C4H14N2O11S2U in C2/c | ML-r2SCAN + SOC | conduction spin splitting coefficient α 0.0000 eV Å
ordered In3SbTe4.5S1.5 in #11 | ML-r2SCAN + SOC | conduction spin splitting coefficient α 0.0000 eV Å
Sn2YGaTe5 in #36 | ML-r2SCAN + SOC | conduction spin splitting coefficient α 0.7109 eV Å
C8H21O4SbS in P-1 | ML-r2SCAN + SOC | conduction spin splitting coefficient α 0.0000 eV Å
Sr4Bi3SbO12 in C2/m | ML-r2SCAN + SOC | conduction spin splitting coefficient α 0.0000 eV Å
C8H11ClO3S2 in #14 | ML-r2SCAN + SOC | conduction spin splitting coefficient α 0.0000 eV Å
BaCu2Sb2Se6 in #2 | ML-r2SCAN + SOC | conduction spin splitting coefficient α 0.0000 eV Å
BaPtUS6 in P-31c | ML-r2SCAN + SOC | conduction spin splitting coefficient α 0.0000 eV Å